Task: estimate the ML-r2SCAN result for SrCo2P2O in P4/mmm.
Answer: plasma frequency 3.45 eV

Q: What does ML-r2SCAN give for BaIrGa4 in Pmma, #51?
A: The plasma frequency is 3.62 eV.